Surrogate-model predictions

rhombohedral Ni3S2 (10-11)/orthorhombic RuB2 (110) was studied in estimated r2SCAN+rVV10, where its work of separation equals 2.06 J/m². Within estimated r2SCAN+rVV10, Fm-3m TbTe(100) on Cmce Ba5Sb4(100) (remark: this method failed a lab check: work of separation) is found to have a work of separation of 0.81 J/m². Within estimated r2SCAN+rVV10, Fm-3m Th(100) on P63/mmc BaAgSb(10-10) (remark: this method failed a lab check: work of separation) is found to have a work of separation of 1.11 J/m². Within estimated r2SCAN+rVV10, the Rh (111)/WB (112) (α-MoB type) interface (remark: this method has passed no lab check, and failed one on pairs that react) is found to have a work of separation of 4.76 J/m². C2/c Pd5B2(100) on Pmmn Cu3Al(001) was studied in estimated r2SCAN+rVV10, where its work of separation equals 3.23 J/m². Within estimated r2SCAN+rVV10, tetragonal TaTe4 (100)/cubic LaSe (100) is found to have a work of separation of 1.16 J/m². Within estimated r2SCAN+rVV10, cubic TlBr (100)/cubic ZnS (110) is found to have a work of separation of 0.4 J/m². Within estimated r2SCAN+rVV10, C2/m Ta2Te3(20-1) on Pnma ZrGe(001) is found to have a work of separation of 0.8 J/m². Within estimated r2SCAN+rVV10, P6/mmm SrAg5(10-10) on P-3m1 PtTe2(0001) is found to have a work of separation of 1.3 J/m². Within estimated r2SCAN+rVV10, the La (001)/Mo-terminated Mo3Si (001) (A15 type) interface (remark: this method has passed no lab check, and failed one on pairs that react) is found to have a work of separation of 2.97 J/m². Al(111) on Ni2Si(210) (Co2Si structure) was studied in estimated r2SCAN+rVV10 (remark: this method has passed no lab check, and failed one on pairs that react), where its work of separation equals 2.98 J/m². hexagonal InN (0001)A/tetragonal Sr3SiO5 (101) was studied in estimated r2SCAN+rVV10, where its work of separation equals 1.86 J/m².